Estimated by a model fitted to DFT

formula & space group & system & method & remark & result \\
\hline
3C-SiC & F-43m & Bi on C's site next to Cl on C's site & ML-predicted HSE06 & - & neutral-state association energy 0.49 eV \\
wurtzite AlN & - & nearest-neighbour pair of O occupying one N site and substitutional O on the N site & ML-estimated HSE06 & - & energy released by the reaction O_N(-1) + O_N(-1) → O_N–O_N(-2) 0.33 eV \\
zincite (ZnO) & - & substitutional B on the Zn sublattice next to Li replacing a Zn atom & surrogate HSE06 & - & charge-neutral pair binding energy 3.03 eV \\
Si & Fd-3m & Ru_Si–V_Si complex with charge 0, diamond-cubic & ML-r2SCAN & - & long-range migration barrier 1.79 eV \\
monoclinic ZrO2 & - & N on the O sublattice paired with W at a site normally held by Zr at nearest-neighbour distance & ML-HSE06 & - & reaction energy gain for N_O(-1) + W_Zr(-1) → N_O–W_Zr(-2) -0.08 eV \\
HfZrO4 & Pc & Be in place of one Hf atom next to Si replacing a Hf atom, an ordered alloy & ML-predicted HSE06 & shallow levels aren't counted & location of ε(+2/+1) above the valence band edge 0.59 eV \\
LiTaO3 & R3c & Au migration by the interstitial mechanism, rhombohedral, charge +3 & ML-estimated HSE06 & - & energy barrier for diffusion (excluding formation) 2.1 eV \\
rutile SnO2 & - & N atom occupying an O site next to Sr on the Sn site & ML-estimated HSE06 & shallow levels aren't counted & location of ε(+2/+1) above the valence band edge 1.31 eV \\
zinc-blende InP & F-43m & oxygen substituting for phosphorus paired with substitutional rhenium on the indium sublattice & ML-HSE06 & shallow levels aren't counted & thermodynamic +2/+1 level above the valence band 0.54 eV \\
rutile GeO2 & - & B_Ge-F_i pair & ML-predicted HSE06 & shallow levels aren't counted & energy of the -1/-2 transition above the valence band top 2.12 eV \\
orthorhombic YF3 & - & +2 state of vacancy-mediated S_F (V_F partner) & surrogate r2SCAN & - & diffusion barrier 1.71 eV \\
WS2 & P63/mmc & interstitial Ca diffusion, bulk 2H, charge +2 & ML-estimated HSE06 & - & migration energy 1.34 eV \\
corundum (Al2O3) & - & B-on-Al substitution and the N_O substitutional defect side by side & ML-HSE06 & - & binding energy (positive if they attract) (Fermi level at mid-gap) 0.63 eV \\
bixbyite In2O3 & - & diffusing Ga interstitials in the +3 charge state & ML-r2SCAN & - & migration barrier 1.05 eV \\
hafnon, HfSiO4 & - & Re interstitial [+2] & estimated r2SCAN & - & activation energy for migration 1.28 eV \\
monoclinic HfO2 & P21/c & Lu replacing a Hf atom paired with a Re atom occupying a Hf site & ML-estimated HSE06 & shallow levels aren't counted & +1/0 ionization level above the VBM 2.79 eV \\
β-Si3N4 & - & nearest-neighbor pair of zirconium on the silicon site and oxygen in place of one nitrogen atom & surrogate HSE06 & shallow levels aren't counted & charge transition level (+1/-1) below the conduction band minimum 2.05 eV \\
zinc-blende GaAs & - & bromine on the arsenic site paired with sodium replacing a gallium atom & surrogate HSE06 & - & binding energy for E_F pinned at the conduction band's bottom 1.26 eV \\
TiO2 & I41/amd & F migration by the interstitial mechanism, anatase, charge +1 & ML-predicted r2SCAN & - & migration enthalpy 1.51 eV \\
β-Ga2O3 & - & W on Ga's site next to interstitial Ga & ML-estimated HSE06 & - & pair binding energy (W_Ga(+3) + Ga_i(+3) → W_Ga–Ga_i(+6)) -2.52 eV \\
quartz (SiO2) & P3221 & complex of aluminum substituting for silicon and nitrogen substituting for oxygen & ML-estimated HSE06 & shallow levels aren't counted & transition level for -1/-2 relative to the VBM 5.37 eV \\
CaF2 & Fm-3m & Sn_Ca–V_Ca pair [0], fluorite-type & ML-r2SCAN & - & migration barrier 2.43 eV \\
wurtzite GaN & P63mc & nearest-neighbour pair of an interstitial Cu atom and one Ge atom in place of a host Ga atom & estimated HSE06 & shallow levels aren't counted & transition level for +2/0 relative to the VBM 2.55 eV \\
AlAs & - & mobile interstitial Sn, q = 0, zinc-blende & surrogate r2SCAN & - & activation energy for migration 1.01 eV \\